Estimated by a model fitted to DFT

crystal  symmetry  case  functional  remark  result
2H-aluminum nitride  -  sulfur–tellurium complex (S_N–Te_N)  ML-predicted HSE06  shallow levels aren't counted  (1+/0) charge transition level above the VBM 4.96 eV
HfO2  Pca21  Cd on Hf's site next to Si on Hf's site  ML-estimated HSE06  shallow levels aren't counted  (2-/3-) charge transition level above the VBM 5.33 eV
4H-SiC  P63mc  Be on Si's site next to interstitial vanadium (V, which isn't a vacancy)  surrogate HSE06  shallow levels aren't counted  (1+/0) charge transition level above the VBM 1.4 eV